Rough figures, taken from calculations and perturbed at random

A Ca–Ca defect pair (Ca_Zr–Ca_Zr) in m-zirconium(IV) oxide was studied in approximate hybrid DFT (HSE06) (remark: the host may rearrange around Ca_Zr–Ca_Zr(0); the host may rearrange around Ca_Zr(0)), where its binding energy Eb (Ca_Zr^{×} + Ca_Zr^{×} -> (Ca_Zr-Ca_Zr)^{×}, isolated defects minus complex) equals 0.06 eV. An O–Si defect pair (O_i–Si_Hf) in o-hafnium(IV) oxide (space group Pca21, orthorhombic) was studied in approximate hybrid DFT (HSE06), where its binding energy Eb (Si_Hf^{•} + O_i^{×} -> (Si_Hf-O_i)^{•}, isolated defects minus complex) equals 0.97 eV. Al on Ge's site next to Y on Ge's site in α-quartz GeO2 (space group P3121) was studied in approximate hybrid DFT (HSE06) (remark: Al_Ge–Y_Ge can rearrange into a lower defect; Y_Ge can rearrange into a lower defect), where its binding energy Eb (neutral defects, isolated defects minus complex) equals 1.99 eV. Within approximate hybrid DFT (HSE06), a Sr–C defect pair (Sr_Hf–C_O) in hafnium zirconate (space group Pc, monoclinic) (long-range-ordered alloy) is found to have a binding energy Eb (neutral defects, isolated defects minus complex) of 4.79 eV. Within approximate hybrid DFT (HSE06), Si on C's site next to vanadium (V, which isn't a vacancy) on Si's site in 4H-SiC (space group P63mc) is found to have a binding energy Eb (Si_C^{×} + vanadium_Si′ -> (Si_C-vanadium_Si)′, isolated defects minus complex) of 0.71 eV. Li on Zn's site next to a vacancy of Ga in InGaZnO4 (space group P2/m) (an ordered alloy) was studied in approximate hybrid DFT (HSE06) (remark: Li_Zn–v_Ga(0) can rearrange into a lower defect; Li_Zn–v_Ga can rearrange into a lower defect; the host may rearrange around v_Ga(0); v_Ga can rearrange into a lower defect), where its binding energy Eb (Fermi level in the middle of the gap, isolated defects minus complex) equals 0.66 eV. Zn on Al's site next to Zn on Al's site in wurtzite AlN (space group P63mc) was studied in approximate hybrid DFT (HSE06), where its binding energy Eb (Fermi level at the conduction band minimum, isolated defects minus complex) equals -0.96 eV. Within approximate hybrid DFT (HSE06), a vacancy–N defect pair (V_B–N_B) in h-boron nitride (space group P63/mmc, hexagonal) (remark: the host may rearrange around N_B–v_B(-3); N_B–v_B(-3) may not be converged; v_B(-3) may not be converged; v_B can rearrange into a lower defect) is found to have a binding energy Eb (N_B^{×} + V_B′′′ -> (N_B-V_B)′′′, isolated defects minus complex) of 0.25 eV. Within approximate hybrid DFT (HSE06), a vacancy–F defect pair (V_O–F_O) in alpha-aluminum(III) oxide (space group R-3c, rhombohedral) is found to have a binding energy Eb (F_O′ + V_O^{×} -> (F_O-V_O)′, isolated defects minus complex) of 1.25 eV. S on C's site next to interstitial C in C (space group Fd-3m) was studied in approximate hybrid DFT (HSE06) (remark: the host may rearrange around S_C–C_i(-1)), where its binding energy Eb (Fermi level at the conduction band minimum, isolated defects minus complex) equals 5.81 eV. Within approximate hybrid DFT (HSE06), B on Ga's site next to interstitial H in wurtzite GaN (space group P63mc) is found to have a binding energy Eb (B_Ga^{×} + H_i^{•} -> (B_Ga-H_i)^{•}, isolated defects minus complex) of 1.39 eV. A Mg–F defect pair (Mg_Zn–F_O) in zinc monoxide was studied in approximate hybrid DFT (HSE06), where its binding energy Eb (F_O^{•} + Mg_Zn^{×} -> (F_O-Mg_Zn)^{•}, isolated defects minus complex) equals 0.06 eV. Within approximate hybrid DFT (HSE06), Al on Sc's site next to a vacancy of Sc in cubic Sc2O3 (space group Ia-3) is found to have a binding energy Eb (neutral defects, isolated defects minus complex) of 0.29 eV. A vacancy–Mg defect pair (V_Sr–Mg_Ti) in antiferrodistortive strontium titanium trioxide was studied in approximate hybrid DFT (HSE06) (remark: sensitive to the host's soft mode; the perfect host can distort, which the reference lacks; the host may rearrange around Mg_Ti–v_Sr(0); the host may rearrange around Mg_Ti(0); the host may rearrange around v_Sr(0)), where its binding energy Eb (neutral defects, isolated defects minus complex) equals 0.9 eV. Within approximate hybrid DFT (HSE06), Ge on Si's site next to N on Si's site in diamond cubic Si (space group Fd-3m) is found to have a binding energy Eb (Ge_Si^{×} + N_Si′ -> (Ge_Si-N_Si)′, isolated defects minus complex) of 0.63 eV. In on Sn's site next to Y on Sn's site in alpha-SnO (space group P4/nmm) was studied in approximate hybrid DFT (HSE06), where its binding energy Eb (Fermi level at the valence band maximum, isolated defects minus complex) equals 0.52 eV. Within approximate hybrid DFT (HSE06), a vacancy–O defect pair (V_F–O_F) in cubic calcium difluoride is found to have a binding energy Eb (Fermi level at the conduction band minimum, isolated defects minus complex) of -0.39 eV. Within approximate hybrid DFT (HSE06), a P–B defect pair (P_Si–B_Ge) in zinc-blende SiGe (long-range-ordered alloy) (remark: P_Si(+1) can rearrange into a lower defect) is found to have a binding energy Eb (B_Ge′ + P_Si^{•} -> (B_Ge-P_Si)^{×}, isolated defects minus complex) of 0.51 eV. Within approximate hybrid DFT (HSE06), a H–vacancy defect pair (H_i–V_In) in c-diindium trioxide (remark: the host may rearrange around v_In–H_i(+2); the host may rearrange around v_In(+1)) is found to have a binding energy Eb (V_In^{•} + H_i^{•} -> (V_In-H_i)^{••}, isolated defects minus complex) of 0.65 eV. Within approximate hybrid DFT (HSE06), Be on Ga's site next to Hf on Ga's site in β-Ga2O3 (space group C2/m) is found to have a binding energy Eb (neutral defects, isolated defects minus complex) of 3.89 eV. A H–S defect pair (H_i–S_As) in gallium monoarsenide was studied in approximate hybrid DFT (HSE06), where its binding energy Eb (neutral defects, isolated defects minus complex) equals 1.4 eV. Within approximate hybrid DFT (HSE06), a F–C defect pair (F_O–C_Si) in alpha-quartz silicon(IV) oxide (space group P3221, trigonal) is found to have a binding energy Eb (C_Si^{×} + F_O^{•} -> (C_Si-F_O)^{•}, isolated defects minus complex) of 2.28 eV. Within approximate hybrid DFT (HSE06), a Si–Al defect pair (Si_N–Al_Si) in beta-trisilicon tetranitride is found to have a binding energy Eb (Al_Si′ + Si_N^{•} -> (Al_Si-Si_N)^{×}, isolated defects minus complex) of 0.05 eV. A H–Zn defect pair (H_i–Zn_Cu) in cuprite (red copper oxide) was studied in approximate hybrid DFT (HSE06) (remark: the host may rearrange around H_i(-1)), where its binding energy Eb (Fermi level at the conduction band minimum, isolated defects minus complex) equals 0.97 eV. F on S's site next to N on S's site in 2H-MoS2 (space group P63/mmc) was studied in approximate hybrid DFT (HSE06), where its binding energy Eb (F_S^{×} + N_S′ -> (F_S-N_S)′, isolated defects minus complex) equals 0.36 eV. In on Zn's site next to Li on Zn's site in zinc-blende ZnSe (space group F-43m) was studied in approximate hybrid DFT (HSE06), where its binding energy Eb (neutral defects, isolated defects minus complex) equals 2.79 eV. Within approximate hybrid DFT (HSE06), Si on Sb's site next to a vacancy of Ga in zinc-blende GaSb (space group F-43m) (remark: Si_Sb–v_Ga can rearrange into a lower defect) is found to have a binding energy Eb (neutral defects, isolated defects minus complex) of 0.43 eV. Within approximate hybrid DFT (HSE06), a H–Cl defect pair (H_i–Cl_Se) in 2H-tungsten(IV) selenide is found to have a binding energy Eb (Cl_Se^{•} + H_i^{•} -> (Cl_Se-H_i)^{••}, isolated defects minus complex) of -0.61 eV. Within approximate hybrid DFT (HSE06), a Sb–Sb defect pair (Sb_Ge–Sb_Ge) in germanium is found to have a binding energy Eb (Fermi level at the conduction band minimum, isolated defects minus complex) of 0.1 eV.